Values estimated by a neural network for known or invented materials (not first-principles results).

Compound  Symmetry  Case  Theory  Remark  Result
Si0.69B0.14Y0.1Mg0.07OxNy glass (N/(N+O) = 0.2)  -  -  ML-r²SCAN+rVV10  a learned potential made the glass  elastic modulus 91 GPa
Ca5YPd6  Cmmm  (010) surface  an ML model of the study of adsorption in HSE06+D4 (starting from r²SCAN's structures)  -  adsorption energy ΔE_H calculated with HSE06+D4 -0.62 eV
Ca4SiN4  P2_1/c  Si antisite on the N site (SiN)  ML-HSE  further charges may be stable  transition level ε(+/0) measured from the VBM 1.20 eV
ZnNi7Al16O32  Cm  -  ML-r²SCAN+U  -  bulk elastic modulus 203 GPa
Ge39S39Sb12Si10 glass  -  -  ML-r²SCAN+D3  a learned potential made the glass  estimated electronic band gap ignoring tail states 1.41 eV
Sr3PtH4O4 (101)  P4/mmm  -  ML-r²SCAN+rVV10  -  surface energy γ 0.70 J m-2
Sr6Al2Bi  Immm  -  ML-r²SCAN  -  bulk elastic modulus 22.5 GPa
Hf3Rh5 in contact with SiGe(110)  -  -  ML-r²SCAN  -  interfacial energy γ 0.33 J m-2